Estimated by a model fitted to DFT

| crystal | space group | system | functional | remark | result |
|---|---|---|---|---|---|
| monoclinic HfO2 | P21/c | one La atom in place of a host Hf atom adjacent to Cu substituting for Hf | estimated HSE06 | shallow levels aren't counted | -2/-3 level, VBM-referenced 2.48 eV |
| bixbyite In2O3 | - | H interstitial directly beside P occupying one In site | estimated HSE06 | shallow levels aren't counted | E(+3/+1) − E_VBM 2.05 eV |
| alpha-Al2O3 | R-3c | substitutional Be on the Al sublattice next to a Hf atom occupying an Al site | ML-predicted HSE06 | shallow levels aren't counted | E(+2/+1) − E_VBM 0.47 eV |
| cubic BN | - | nearest-neighbour configuration of a single Ga atom replacing B and S on the N sublattice | surrogate HSE06 | shallow levels aren't counted | transition level above valence band (0/-1) 5.48 eV |